Within an ML model of a dielectric-dependent hybrid + spin-orbit coupling, PbSnO3/Sr0.5Pb0.5Hf0.25Ti0.75O3 on KTa0.75Sb0.25O3(001) (remark: this method failed a lab check) is found to have a hole barrier from the first layer into the second of -0.3 eV.
Within ML-r2SCAN+rVV10, MgAl₂Sn₂Te₄S₂ [I4] is found to have an electron effective mass of 0.4 electron masses.
the interface of Ba₀.₅Sr₀.₅ZrO₃ with CaHfO₃ on a (001) SrSnO₃ substrate was studied in an ML model of a dielectric-dependent hybrid + spin-orbit coupling (remark: this method failed a lab check), where its electron barrier from the first layer into the second equals 1.2 eV.
amorphous Zn₂₆.₉Si₁₃.₆In₂.₁O₅₇.₄ was studied in ML-DFT (r2SCAN) (remark: a learned potential made the glass), where its static dielectric constant equals 9.